Values estimated by a neural network for possibly hypothetical materials (not calculations)

formula	functional	remark	result
junction between K0.5Ag0.5Nb0.75Sb0.25O3 and KNbO3, strained to Ba0.5Pb0.5TiO3 (001)	an ML model of a dielectric-dependent hybrid + spin-orbit coupling	this method failed a lab check	valence-band offset (K0.5Ag0.5Nb0.75Sb0.25O3 minus KNbO3) 0.05 eV
junction between YScO3 and PbHfO3, strained to NdScO3 (001)	an ML model of a dielectric-dependent hybrid + spin-orbit coupling	this method failed a lab check	valence-band offset (YScO3 minus PbHfO3) -0.75 eV
junction between β-AlGa0.5In0.5O3 and β-Ga1.25Al0.75O3, strained to β-Al0.25Ga1.75O3 (010)	an ML model of a dielectric-dependent hybrid + spin-orbit coupling	this method failed a lab check	valence-band offset (β-AlIn0.5Ga0.5O3 minus β-Al0.75Ga1.25O3) -0.05 eV
junction between KNbO3 and AgTaO3, strained to BaTiO3 (001)	an ML model of a dielectric-dependent hybrid + spin-orbit coupling	this method failed a lab check	valence-band offset (KNbO3 minus AgTaO3) -0.42 eV
LaScO3/LaGa0.75Sc0.25O3 on PbSn0.75Ti0.25O3(001)	an ML model of a dielectric-dependent hybrid + spin-orbit coupling	this method failed a lab check	valence-band offset (LaScO3 minus LaGa0.75Sc0.25O3) -0.02 eV
junction between Bi0.5La0.5ScO3 and Pb0.5Sr0.5TiO3, strained to SrTiO3 (001)	an ML model of a dielectric-dependent hybrid + spin-orbit coupling	this method failed a lab check	valence-band offset (La0.5Bi0.5ScO3 minus Sr0.5Pb0.5TiO3) -0.09 eV
junction between LaIn0.5Sc0.5O3 and Pb0.5Ba0.5ZrO3, strained to PbSnO3 (001)	an ML model of a dielectric-dependent hybrid + spin-orbit coupling	this method failed a lab check	valence-band offset (LaSc0.5In0.5O3 minus Ba0.5Pb0.5ZrO3) -0.58 eV
junction between PbTi0.5Sn0.5O3 and KNb0.75Ta0.25O3, strained to LaScO3 (001)	an ML model of a dielectric-dependent hybrid + spin-orbit coupling	this method failed a lab check	valence-band offset (PbSn0.5Ti0.5O3 minus KTa0.25Nb0.75O3) 0.57 eV
junction between Pb0.5Ca0.5GeO3 and KTaO3, strained to AgNbO3 (001)	an ML model of a dielectric-dependent hybrid + spin-orbit coupling	this method failed a lab check	valence-band offset (Ca0.5Pb0.5GeO3 minus KTaO3) 1.13 eV
junction between Sr0.5Ba0.5TiO3 and PbZrO3, strained to CaSnO3 (001)	an ML model of a dielectric-dependent hybrid + spin-orbit coupling	this method failed a lab check	valence-band offset (Ba0.5Sr0.5TiO3 minus PbZrO3) -0.65 eV
β-Al0.5Ga1.5O3/β-Al0.75In0.25GaO3 on β-Al0.75In0.5Ga0.75O3(001)	an ML model of a dielectric-dependent hybrid + spin-orbit coupling	this method failed a lab check	valence-band offset (β-Al0.5Ga1.5O3 minus β-Al0.75In0.25GaO3) 0.09 eV
junction between Ba0.5Ca0.5Hf0.25Ti0.75O3 and SrZrO3, strained to KTa0.75Sb0.25O3 (001)	an ML model of a dielectric-dependent hybrid + spin-orbit coupling	this method failed a lab check	valence-band offset (Ba0.5Ca0.5Hf0.25Ti0.75O3 minus SrZrO3) 0.52 eV